crystal; method; remark; conduction band lineup (film measured from the substrate) [eV]
Li2S(110)/SnTe(110) stack; ML-r2SCAN+rVV10 with HSE06 band edges; -; 1.82
BaZrN2(001)/BaO2(001) stack; ML-r2SCAN+rVV10 with HSE06 band edges; -; 0.26
P213 RuSi(100) on Fm-3m LuN(100); ML-r2SCAN+rVV10 with HSE06 band edges; -; 0.28
TlSbTe2(10-14)/SrHfO3(001) stack; ML-r2SCAN+rVV10 with HSE06 band edges; -; -2.55
Te2SO7(010)/GaAs(110) stack; ML-r2SCAN+rVV10 with HSE06 band edges; -; -0.83
Fm-3m Na2O(111) on Fm-3m SrS(100), fit 2; ML-r2SCAN+rVV10 with HSE06 band edges; -; -0.05
polar orthorhombic ZrO2(100)/Si2N2O(100) stack; ML-r2SCAN+rVV10 with HSE06 band edges; -; -1.93
Fm-3m BaF2(111) on P63/mmc Na3P(0001); ML-r2SCAN+rVV10 with HSE06 band edges; -; 1.81
Pnnm RuP2(101) on Imm2 SrSi6N8(110); ML-r2SCAN+rVV10 with HSE06 band edges; -; -1.83
AgGaTe2(101)/Ba3SiO5(001) stack; ML-r2SCAN+rVV10 with HSE06 band edges; -; -3.31
LiF(100)/DyCl3(001) stack; ML-r2SCAN+rVV10 with HSE06 band edges; 4f levels left out; 5.97
Rb2Se(111)/Cu3TaTe4(100) stack; ML-r2SCAN+rVV10 with HSE06 band edges; -; 1.10
MoSe2(0001)/Bi2MoO6(120) stack; ML-r2SCAN+rVV10 with HSE06 band edges; -; 0.20
KErS2(0001)/CaMg2Sb2(0001) stack; ML-r2SCAN+rVV10 with HSE06 band edges; 4f levels left out; 2.40
Al6Ge5(11-20)/PbPo(111) stack; ML-r2SCAN+rVV10 with HSE06 band edges; -; 0.85
CdTe(110)/TiNiSn(110) stack; ML-r2SCAN+rVV10 with HSE06 band edges; -; -0.21